Provenance: each value below was estimated by a machine-learned model emulating the named method, and none was calculated or measured. Some random noise has been added.

For the TiAl(101)/CaZrO₃(001) boundary decorated with 8.7 atoms/nm² of F (remark: this method failed a lab check: a work of adhesion's change between two substrates), we find the ML-estimated r2SCAN+rVV10 relaxed work of separation (impurity left on the energetically preferred surface) to be 1.2 J/m^2.
With exchange and correlation described by ML-estimated r2SCAN+rVV10, the work of separation (relaxed separated slabs minus the joined interface, per unit area, with the impurity on its preferred side) for rutile-structured GeO₂(101) coated with Ag(111), with C impurities at 1.3e15 cm⁻² at the boundary (remark: this method failed a lab check: a work of adhesion's change between two substrates) is 0.5 J/m^2.
For the Ir(001)/rutile-structured TiO₂(100) boundary decorated with N at 4.9 atoms per nm² (remark: this method failed a lab check: a work of adhesion's change between two substrates), ML-estimated r2SCAN+rVV10 gives the relaxed separation energy per unit area as 0.9 J/m^2.
We report the ML-estimated r2SCAN film-substrate work of separation (including relaxation, with the impurity remaining on the surface where it is more stable) for NaCl(110) coated with Au(001), with Cl at a dose of 4.6e14 cm^-2 at the boundary (remark: not checked against measurements) as about 0.23 J/m^2.
ML-estimated r2SCAN | the Ni(001)/Mg-terminated KMgF₃(001) interface with a sheet density of 6.4e14 B atoms per cm² (remark: not checked against measurements) | work of adhesion (energy per area to part the interface into relaxed surfaces, leaving the impurity where the energy is lower) | 0.4 J/m^2
At the ML-estimated r2SCAN+rVV10 level, the interfacial work of separation for the Cu(111)/Sr-terminated SrZrO₃(101) interface after the addition of B impurities at 3.0e14 cm⁻² (remark: this method failed a lab check: a work of adhesion's change between two substrates) is about 1.9 J/m^2.
